{"compound": "BiSnTe", "space_group": "#129", "method": "ML-HSE06+D3", "estimated band gap [eV]": 0.00}
{"compound": "Mn3Zn2Cu2Si4", "space_group": "R-3m", "system": "(10-17) surface", "method": "ML-r2SCAN meta-GGA", "work function [eV]": 4.49}
{"compound": "Sc4TiN5 (310) surface", "space_group": "#87", "method": "ML-r2SCAN meta-GGA", "work function [eV]": 2.54}
{"compound": "CaI2O4 (2L)", "method": "ML-r²SCAN+rVV10", "remark": "this method failed a lab check", "W_sep [J/m^2]": 0.448}
{"compound": "Hf2Ti5Al13", "space_group": "#123", "method": "ML-r2SCAN meta-GGA", "enthalpy of formation [eV atom⁻¹]": -0.44}
{"compound": "Y5Ir2Ag", "space_group": "#140", "method": "ML-r2SCAN meta-GGA", "ħω_p [eV]": 2.21}
{"compound": "Si0.72La0.23Ti0.05O1.89 glass", "method": "ML-r2SCAN meta-GGA", "remark": "a learned potential made the glass", "estimated band gap including tail states [eV]": 3.85}
{"compound": "TlBiP2Se6", "space_group": "P21", "system": "(001) surface", "method": "ML-r2SCAN meta-GGA", "specific surface energy [J/m^2]": 0.14}
{"compound": "amorphous As15Si17Te37S31", "method": "ML-r²SCAN+D3", "remark": "a learned potential made the glass", "formation energy [eV atom⁻¹]": -0.19}
{"compound": "BaF4 (001) surface", "space_group": "#11", "system": "from the bulk band edges", "method": "ML-r2SCAN meta-GGA", "ionization energy [eV]": 8.57}
{"compound": "KTcO4", "space_group": "I41/a", "system": "F on O's site", "method": "ML-HSE06 hybrid DFT", "remark": "further charges may be stable", "transition level ε(+/0) measured from the VBM [eV]": 2.82}
{"compound": "Hg8Cd15SnSe8S16 (101) surface", "space_group": "#1", "method": "ML-r2SCAN meta-GGA", "specific surface energy [J/m^2]": 0.29}